Surrogate-model predictions

ML-estimated r2SCAN+rVV10 run on Cu (110) (Fm-3m) on top of ZrSi2 (021) (Cmcm) finished: work of separation = 3 J/m²
ML-estimated r2SCAN+rVV10 run on P4/mmm CoPt(100) on F-43m GaN(110) (remark: this method failed a lab check: work of separation) finished: work of separation = 2.4 J/m²
ML-estimated r2SCAN+rVV10 run on F-43m CdTe(110) on Pnnm InS(100) finished: work of separation = 0.2 J/m²
ML-estimated r2SCAN+rVV10 run on PdAs2 (111) (Pa-3) on top of VTc (111) (Pm-3m) finished: work of separation = 4.2 J/m²
ML-estimated r2SCAN+rVV10 run on Pb (001)–rutile-type RuO2 (100) interface (remark: this method has passed no lab check, and failed one on pairs that react) finished: work of separation = 1.2 J/m²
ML-estimated r2SCAN+rVV10 run on Nb3Sn (111) (Pm-3n) on top of DyH2 (111) (Fm-3m) finished: work of separation = 2.2 J/m²
ML-estimated r2SCAN+rVV10 run on TaNi2 (001) (I4/mmm) on top of AgAlS2 (110) (I-42d) (remark: this method failed a lab check: work of separation) finished: work of separation = 2.3 J/m²
ML-estimated r2SCAN+rVV10 run on I4/mmm Pa(110) on Fd-3m MgCu2(110) finished: work of separation = 3.3 J/m²
ML-estimated r2SCAN+rVV10 run on P63/mmc Mo2GaC(10-12) on P-6m2 TaN(10-10) finished: work of separation = 2.3 J/m²
ML-estimated r2SCAN+rVV10 run on NiGe (101) (Pnma) on top of PtCoO2 (01-12) (R-3m) finished: work of separation = 2.3 J/m²
ML-estimated r2SCAN+rVV10 run on K2S (110) (Fm-3m) on top of CaGeN2 (110) (I-42d) finished: work of separation = 0.6 J/m²
ML-estimated r2SCAN+rVV10 run on Pm-3m SmRh(111) on P63/mcm Zr5Al3C(0001) finished: work of separation = 3.7 J/m²